# Values estimated by a neural network for real and hypothetical materials (not first-principles results)

With ML-DFT-r2SCAN, we obtain for the inverse perovskite Tb3InN (110) surface a specific surface energy of 1.44 J/m^2.
Calculations on Ac2Fe10Sb2O21 [#13] with ML-r2SCAN+U and HSE06 yield a high-frequency dielectric constant ε∞ of 4.81.
With ML-DFT-r2SCAN, we obtain for a neutral Pd vacancy in SrPd2Au [R-3m] (Pd-rich) a ΔEf of 0.92 eV.
Calculations on amorphous Mg56Ta28Nb16 oxide with ML-r2SCAN with HSE06's shift (remark: a learned potential made the glass; this method failed a lab check) yield an estimated optical band gap (Tauc) of 4.61 eV.
Calculations on a ruthenium antisite on the yttrium site in Y3RuO6 [#2] with ML-r2SCAN with HSE06 band edges (remark: further charges may be stable) yield a (0/−1) CTL above the VBM of 1.52 eV.
Calculations on Y2Ni4RhSi3 [#115] with ML-DFT-r2SCAN yield an estimated electronic band gap of 0.00 eV.
Calculations on the In0.4375Al0.5625Sb0.8125P0.1875/AlAs1−xPx (x = 0.625) heterojunction, strained to In0.75Al0.25As (001) with ML-HSE06 + SOC (remark: this method failed a lab check) yield a valence-band offset (In0.4375Al0.5625Sb0.8125P0.1875 minus AlAs0.375P0.625) of 0.82 eV.
With ML-DFT-r2SCAN, we obtain for Ba8ZnSn7O16 [#8] a r2SCAN-calculated ε_inf of 5.16.
With ML-r2SCAN+rVV10, we obtain for Bi(0001) on CaO(001) (rock salt structure) (remark: this method failed a lab check) an interfacial cleavage energy of 0.33 J/m^2.
Calculations on crystalline SiMo on top of HfO2, with 4.5 interfacial O atoms per nm² with ML-DFT-r2SCAN (remark: a learned potential made the glass; this method failed a lab check) yield an EWF of 4.41 eV.
Calculations on Ca2ZnS3 [#164] with ML-DFT-r2SCAN yield a r2SCAN-calculated ε_inf of 5.43.
Calculations on As22Si6Se72 glass with ML-r2SCAN+rVV10 (remark: a learned potential made the glass) yield a volumetric mass density of 4.15 g/cc.
With ML-DFT-r2SCAN, we obtain for Cs12Ga5Ge7H41 [#6] a shear elastic modulus of 5.3 GPa.
With ML-DFT-r2SCAN, we obtain for largely disordered Lu3Mg on top of ZrO2 (remark: a learned potential made the glass; this method failed a lab check) an EWF of 3.50 eV.
With ML-DFT-r2SCAN, we obtain for the amorphous SiO2/HfO2 interface modified by an oxide layer of 50 at.% Ba and 50 at.% Pm on a cation basis (remark: a learned potential made the glass; this method failed a lab check; the HfO2 is largely crystalline) a threshold-voltage change (ΔVTH) of -1.023 V.
Calculations on monolayer antimonene on Ir(111) with ML-r2SCAN+rVV10 yield an unrelaxed W_sep of 1.92 J/m^2.
Calculations on chlorine replacing oxygen in Ruddlesden-Popper Ca3Ti2O7 with ML-r2SCAN with HSE06 band edges (remark: further charges may be stable) yield a (+1/0) CTL above the VBM of 4.07 eV.
Calculations on NiAl (110)/monolayer PtSe2 with ML-r2SCAN+rVV10 with HSE06 band edges (remark: this method failed a lab check) yield an n-SBH of 1.02 eV.
Calculations on silicon replacing vanadium in BiVO4 [#88] (in the growth that favours it most) with ML-r2SCAN with HSE06 band edges (remark: further charges may be stable) yield a formation energy (EF = Eg/2) of 0.37 eV.
Calculations on the β-(InxGa1−x)2O3 (x = 0.25)/β-Al1.25In0.25Ga0.5O3 heterojunction, strained to β-In0.5Ga1.5O3 (−201) with an ML model of a dielectric-dependent hybrid + SOC (remark: this method failed a lab check) yield a conduction-band offset (β-Al1.25In0.25Ga0.5O3 minus β-In0.5Ga1.5O3) of 0.71 eV.
Calculations on the rhombohedral RbDyO2 (10-14)/tetragonal BaTe3 (100) heterointerface, fit 2 with ML-r2SCAN+rVV10 with HSE06 band edges (remark: 4f levels left out) yield a valence-band offset (RbDyO2 minus BaTe3) of -0.39 eV.
With ML-DFT-r2SCAN, we obtain for RaSO4 [#82] a formation energy of -2.32 eV per atom.
Calculations on Hf3Cr on top of Al2O3, with 7 interfacial O atoms per nm² with ML-DFT-r2SCAN (remark: a learned potential made the glass; this method failed a lab check) yield an EWF of 3.44 eV.
With ML-r2SCAN+rVV10, we obtain for MgSn4Te5 [I4/m] an estimated electronic band gap of 0.19 eV.
Calculations on Cl on Se's site in Na2PtSe2 [Cmc21] with ML-r2SCAN with HSE06 band edges (remark: further charges may be stable) yield a (+1/0) CTL above the VBM of 1.10 eV.
With ML-DFT-r2SCAN, we obtain for YNpMnMg3 [#186] a shear elastic modulus of 29.4 GPa.
Calculations on Ca0.5Pb0.5HfO3/LaSc0.75In0.25O3 on BaSnO3(001) with an ML model of a dielectric-dependent hybrid + SOC (remark: this method failed a lab check) yield a conduction-band offset (LaSc0.75In0.25O3 minus Ca0.5Pb0.5HfO3) of 0.90 eV.
With ML-DFT-r2SCAN, we obtain for carbon in iridium at 600 K a grain-boundary segregation free energy ΔG_seg of -1.21 eV.
Calculations on α-Ti3SiC2 (0001) grown on monoclinic B4C (010) with ML-r2SCAN+rVV10 (remark: this method failed a lab check) yield a work of separation (WoS) of 4.91 J/m^2.
With ML-r2SCAN+rVV10, we obtain for C15H13Y [#9] a B0 of 14.5 GPa.
With ML-PBEsol + SOC, we obtain for ScNdTe [#129] an electrical resistivity at 300 K of 53 uOhm cm.
Calculations on Fe3(OH)9·H2O [#4] with ML-r2SCAN+U yield a mh of 7.3 m_e.